Surrogate-model predictions

When an Al (110) [Fm-3m]/HfSi₂ (010) [Cmcm] junction is calculated with surrogate r2SCAN+rVV10, the separation work is 2.52 J/m².

When a 4H SiC (0001)A/Ba₃Nb₂O₈ (0001) [R-3m] junction is calculated with surrogate r2SCAN+rVV10, the separation work is 2.18 J/m².

We ran surrogate r2SCAN+rVV10 on R-3m RbTmS2(10-14) on I4/mmm Th2N2Te(103) and found that its separation work is 1.16 J/m².

When a Ni₃S₂ (10-11) [R32]/ScAl₃ (110) [Pm-3m] junction is calculated with surrogate r2SCAN+rVV10, the separation work is 2.16 J/m².

We ran surrogate r2SCAN+rVV10 on Fm-3m TbAs(100) on Pm-3m TmAu(100) and found that its separation work is 2.12 J/m².

We ran surrogate r2SCAN+rVV10 on a C (111) [Fd-3m]/Mg₂Si (111) [Fm-3m] junction and found that its separation work is 3.29 J/m².

When a Cd (10-11) [P6₃/mmc]/TaIr₃ (100) [Pm-3m] junction is calculated with surrogate r2SCAN+rVV10, the separation work is 3.29 J/m².

We ran surrogate r2SCAN+rVV10 on a LaRh₂ (100) [Fd-3m]/Pd (110) [Fm-3m] junction and found that its separation work is 4.02 J/m².

We ran surrogate r2SCAN+rVV10 on Fdd2 Sr3As4(110) on P-42m AgIn5Se8(001) and found that its separation work is 0.73 J/m².

We ran surrogate r2SCAN+rVV10 on a PdCu₃ (111) [Pm-3m]/FeNi₃ (111) [Pm-3m] junction and found that its separation work is 4.18 J/m².

When Pca21 HfO2(100) on Pm-3m K3OI(100) is calculated with surrogate r2SCAN+rVV10, the separation work is 2.18 J/m².

When a ScB₂ (11-20) [P6/mmm]/ScRh₃ (100) [Pm-3m] junction is calculated with surrogate r2SCAN+rVV10, the separation work is 4.78 J/m².